ML-r2SCAN gives Sr2Ni2Cu3 (C2/m, no. 12) a compression modulus of 65 GPa.